Approximate values from a learned model for known or invented materials (not simulated directly):

amorphous S21Sb7Se27Si45 was studied in ML-r²SCAN (remark: a learned potential made the glass), where its ε_s equals 8.5. Within ML-r²SCAN, amorphous Si0.51Ta0.32Al0.09La0.08O2.075 (remark: a learned potential made the glass) is found to have an ε_s of 8.4. Within ML-r²SCAN, amorphous In0.52Sn0.37Ge0.11O1.74 (remark: a learned potential made the glass) is found to have an ε_s of 14.9. Within ML-r²SCAN, amorphous Sn0.64Zr0.36O2 (remark: a learned potential made the glass) is found to have an ε_s of 16.8. Within ML-r²SCAN, amorphous Ge11S6Se83 (remark: a learned potential made the glass) is found to have an ε_s of 7.7. Within ML-r²SCAN, amorphous Ag59Zn36Ge5 oxide (remark: a learned potential made the glass) is found to have an ε_s of 15.3. amorphous Si0.69Zr0.31O2 was studied in ML-r²SCAN (remark: a learned potential made the glass), where its ε_s equals 6.93. Within ML-r²SCAN, amorphous Si0.69Zr0.22Sr0.09O1.91 (remark: a learned potential made the glass) is found to have an ε_s of 7.09. amorphous Ge0.43Zr0.34Al0.23O1.885 was studied in ML-r²SCAN (remark: a learned potential made the glass), where its ε_s equals 12.0. Within ML-r²SCAN, amorphous Hf0.89Si0.11OxNy (N/(N+O) = 0.5) (remark: a learned potential made the glass) is found to have an ε_s of 22.8. amorphous Ca41Ni41Ta18 oxide was studied in ML-r²SCAN (remark: a learned potential made the glass), where its ε_s equals 14.5. Within ML-r²SCAN, amorphous Al33S33Se7Te27 (remark: a learned potential made the glass) is found to have an ε_s of 11.8.